Surrogate-model predictions

Q: What does ML-estimated r²SCAN+rVV10 give for the tetragonal ZrAl<sub>3</sub>(001)/tetragonal TaP(001) interface?
A: The interface separation energy is 4.07 J m⁻².

Q: What does ML-estimated r²SCAN+rVV10 give for Fm-3m RbH(110) on Fm-3m CaS(100)?
A: The interface separation energy is 0.45 J m⁻².

Task: estimate the ML-estimated r²SCAN+rVV10 result for P-3m1 MgO2H2(0001) on Pbcm PbO(100).
Answer: interface separation energy 0.29 J m⁻²

Task: estimate the ML-estimated r²SCAN+rVV10 result for the KBr(110)/Al(111) interface (remark: this method failed a lab check: a work of adhesion's change between two substrates).
Answer: work of interfacial separation per unit area 0.32 J m⁻²

Q: What does ML-estimated r²SCAN+rVV10 give for the hcp Lu(10-11)/tetragonal NbTe<sub>4</sub>(100) interface?
A: The interface separation energy is 2.48 J m⁻².

Q: What does ML-estimated r²SCAN+rVV10 give for the rhombohedral CsGeI<sub>3</sub>(11-20)/tetragonal AgGaS<sub>2</sub>(101) interface?
A: The interface separation energy is 0.31 J m⁻².

Q: What does ML-estimated r²SCAN+rVV10 give for P6/mmm MgB2(10-10) on Fm-3m KCl(110) (remark: this method failed a lab check: work of separation)?
A: The interface separation energy is 0.65 J m⁻².

Q: What does ML-estimated r²SCAN+rVV10 give for the cubic TaIr<sub>3</sub>(100)/tetragonal Ni<sub>2</sub>B(101) interface?
A: The interface separation energy is 5.48 J m⁻².

Task: estimate the ML-estimated r²SCAN+rVV10 result for the cubic Ti<sub>2</sub>C(100)/tetragonal Ba<sub>2</sub>Nb<sub>5</sub>O<sub>9</sub>(001) interface.
Answer: interface separation energy 3.39 J m⁻²

Task: estimate the ML-estimated r²SCAN+rVV10 result for the rutile-type SiO<sub>2</sub>(110)/La(001) interface (remark: this method failed a lab check: a work of adhesion's change between two substrates).
Answer: work of interfacial separation per unit area 1.71 J m⁻²

Task: estimate the ML-estimated r²SCAN+rVV10 result for the monoclinic AlGa<sub>3</sub>N<sub>4</sub>(010) [wurtzite (11-20)]/orthorhombic Ta<sub>3</sub>N<sub>5</sub>(110) interface.
Answer: interface separation energy 1.8 J m⁻²

Task: estimate the ML-estimated r²SCAN+rVV10 result for the L12 CuAu<sub>3</sub>(110)/cubic ZnAl<sub>2</sub>O<sub>4</sub>(110) interface (remark: this method failed a lab check: work of separation).
Answer: interface separation energy 1.36 J m⁻²

Q: What does ML-estimated r²SCAN+rVV10 give for the B-terminated ScB<sub>2</sub>(0001)/Zn(0001) interface (remark: this method has passed no lab check, and failed one on pairs that react)?
A: The work of interfacial separation per unit area is 2.42 J m⁻².

Q: What does ML-estimated r²SCAN+rVV10 give for the TaN(10-11) (P-62m)/C15 YRh<sub>2</sub>(110) interface?
A: The interface separation energy is 3.24 J m⁻².

Task: estimate the ML-estimated r²SCAN+rVV10 result for the cubic LuPd(100)/orthorhombic NbB(010) interface.
Answer: interface separation energy 3.68 J m⁻²

Q: What does ML-estimated r²SCAN+rVV10 give for Pm-3m VRh3(110) on Pbca HfO2(010) (remark: this method failed a lab check: work of separation)?
A: The interface separation energy is 2.52 J m⁻².

Q: What does ML-estimated r²SCAN+rVV10 give for the MAX-phase Ti<sub>2</sub>GaN(0001)/rhombohedral ZnTiO<sub>3</sub>(0001) interface (remark: this method failed a lab check: work of separation)?
A: The interface separation energy is 3.02 J m⁻².

Task: estimate the ML-estimated r²SCAN+rVV10 result for the hexagonal Zr<sub>3</sub>Al<sub>3</sub>C<sub>5</sub>(0001)/cubic MgAg(110) interface.
Answer: interface separation energy 2.08 J m⁻²

Q: What does ML-estimated r²SCAN+rVV10 give for Pmmn TaNi3(100) on Pnma GeSe(100) (remark: this method failed a lab check: work of separation)?
A: The interface separation energy is 2 J m⁻².

Q: What does ML-estimated r²SCAN+rVV10 give for I41/amd Sn(100) on P63mc InN(11-20) (remark: this method failed a lab check: work of separation)?
A: The interface separation energy is 1.58 J m⁻².

Q: What does ML-estimated r²SCAN+rVV10 give for the cubic InP(100)/rhombohedral KSmS<sub>2</sub>(10-14) interface?
A: The interface separation energy is 0.73 J m⁻².

Task: estimate the ML-estimated r²SCAN+rVV10 result for the trigonal Er<sub>2</sub>O<sub>2</sub>Se(0001)/monoclinic AlNbO<sub>4</sub>(20-1) interface.
Answer: interface separation energy 0.72 J m⁻²

Q: What does ML-estimated r²SCAN+rVV10 give for P21/m TaSe3(10-1) on Fm-3m CdF2(111) (remark: this method failed a lab check: work of separation)?
A: The interface separation energy is 0.26 J m⁻².

Q: What does ML-estimated r²SCAN+rVV10 give for the orthorhombic HfSi(110)/orthorhombic CuTe(001) interface?
A: The interface separation energy is 0.89 J m⁻².

Task: estimate the ML-estimated r²SCAN+rVV10 result for the tetragonal Hf<sub>2</sub>Si(001)/tetragonal CuGaSe<sub>2</sub>(110) interface (remark: this method failed a lab check: work of separation).
Answer: interface separation energy 2.77 J m⁻²

Task: estimate the ML-estimated r²SCAN+rVV10 result for the tetragonal Zr<sub>5</sub>Te<sub>4</sub>(100)/hexagonal Ru(10-11) interface.
Answer: interface separation energy 2.67 J m⁻²

Q: What does ML-estimated r²SCAN+rVV10 give for the cubic TiIr<sub>3</sub>(110)/rhombohedral Ni<sub>3</sub>C(10-14) interface?
A: The interface separation energy is 4.97 J m⁻².

Q: What does ML-estimated r²SCAN+rVV10 give for C2/m TiO(001) on Im-3m V(110)?
A: The interface separation energy is 3.63 J m⁻².

Task: estimate the ML-estimated r²SCAN+rVV10 result for I-42d CuGaSe2(110) on R-3c LaAlO3(10-14).
Answer: interface separation energy 0.86 J m⁻²

Task: estimate the ML-estimated r²SCAN+rVV10 result for the orthorhombic BaB<sub>2</sub>Se<sub>6</sub>(001)/SiO<sub>2</sub>(100) (P4<sub>1</sub>2<sub>1</sub>2) interface.
Answer: interface separation energy 0.97 J m⁻²

Task: estimate the ML-estimated r²SCAN+rVV10 result for the MoSi2-type TaNi<sub>2</sub>(110)/cubic Yb(111) interface.
Answer: interface separation energy 2.9 J m⁻²

Q: What does ML-estimated r²SCAN+rVV10 give for Cmcm AgCuS(110) on I4/mmm Sr2TiO4(001)?
A: The interface separation energy is 0.89 J m⁻².